| Crystal | Space group | Case | Functional | Remark | Result |
|---|---|---|---|---|---|
| Rb2Hf4O9 | No. 12 | - | ML-DFT-r2SCAN | - | m_dh* 9.8 mₑ |
| zirconium molybdate (ZrMo2O8) | No. 15 | - | ML-DFT-r2SCAN | - | I_IR of the strongest band 3063 km/mol |
| PrRuC2 | Amm2 | - | ML-DFT-r2SCAN | - | ε_2^inter(1 eV) 10.2 |
| tin(II) oxysulfate (Sn2O(SO4)) | No. 114 | Mn-on-Sn substitution, Δμ at the growth limit of lowest defect ΔH_f | ML-r²SCAN with HSE06 band edges | further charges may be stable | E_form at the VBM (q = +2) -1.13 eV |
| Zr2MoO4(VO4)2 | No. 60 | - | ML-DFT-r2SCAN | - | Pugh ratio (K/G) 2.14 |
| Al6In4Ga2C9 | No. 107 | - | ML-DFT-r2SCAN | - | crystal binding energy relative to isolated atoms 4.91 eV/atom |
| Sc9AlCo6Ag2 | No. 123 | - | ML-DFT-r2SCAN | - | stiffness coefficient c13 60 GPa |
| Ti7NbAlPd3 | No. 123 | - | ML-DFT-r2SCAN | - | average interband ε₂ between 800 and 2500 nm 49.0 |